Values estimated by a neural network for known or invented materials

1. C6H8ClCuN2 (No. 15): ML-r²SCAN+rVV10 shifted to the HSE06 gap 589 nm refractive index 1.98
2. Na6SIBrO (No. 2): ML-r²SCAN shifted to the HSE06 gap 589 nm refractive index 1.82
3. NaPb2Br5 (P42/m): ML-r²SCAN+rVV10 shifted to the HSE06 gap 589 nm refractive index 2.31
4. AcAlMoO6 (No. 149): ML-r²SCAN shifted to the HSE06 gap 589 nm refractive index 2.18
5. Au3(TeO3)Cl3 (No. 2): ML-r²SCAN shifted to the HSE06 gap 589 nm refractive index 2.64
6. LiPrS2 (R-3m): ML-r²SCAN shifted to the HSE06 gap 589 nm refractive index 2.51
7. Rb3Ge2Br7 (No. 14): ML-r²SCAN shifted to the HSE06 gap + spin-orbit coupling 589 nm refractive index 2.08
8. Ra2YMoO6 (No. 166): ML-r²SCAN+U shifted to the HSE06 gap 589 nm refractive index 2.09
9. Ba2NbMoO6 (No. 155): ML-r²SCAN+U shifted to the HSE06 gap 589 nm refractive index 2.90
10. KInTe2 (No. 65): ML-r²SCAN+rVV10 shifted to the HSE06 gap 589 nm refractive index 3.02
11. EuAuF6 (No. 148): ML-r²SCAN shifted to the HSE06 gap 589 nm refractive index 1.67
12. Ag5ScF8 (I-4): ML-r²SCAN shifted to the HSE06 gap 589 nm refractive index 1.81
13. FrGeCl3 (No. 67): ML-r²SCAN+rVV10 shifted to the HSE06 gap 589 nm refractive index 2.22
14. Na2Sc2HfS6 (C2/m): ML-r²SCAN shifted to the HSE06 gap 589 nm refractive index 2.57
15. Rb2GeOS2 (No. 12): ML-r²SCAN+rVV10 shifted to the HSE06 gap 589 nm refractive index 1.87
16. KGdCu2F8 (No. 97): ML-r²SCAN shifted to the HSE06 gap 589 nm refractive index 1.50
17. Na2AgCl3 (No. 26): ML-r²SCAN shifted to the HSE06 gap + spin-orbit coupling 589 nm refractive index 1.75
18. SrZrF6 (No. 148): ML-r²SCAN shifted to the HSE06 gap 589 nm refractive index 1.42
19. Sc(BH4)3 (No. 226): ML-r²SCAN shifted to the HSE06 gap 589 nm refractive index 1.78
20. K3NbGe2 (Ibam): ML-r²SCAN+rVV10 shifted to the HSE06 gap 589 nm refractive index 3.41
21. K3CsZn2Ge2 (No. 6): ML-r²SCAN shifted to the HSE06 gap 589 nm refractive index 4.07
22. Na2CsCl3 (No. 26): ML-r²SCAN shifted to the HSE06 gap + spin-orbit coupling 589 nm refractive index 1.63
23. Fr3AcBi2O6 (No. 9): ML-r²SCAN+rVV10 shifted to the HSE06 gap 589 nm refractive index 2.03
24. Ni(VO)2(PO4)2 (No. 14): ML-r²SCAN+U shifted to the HSE06 gap 589 nm refractive index 1.96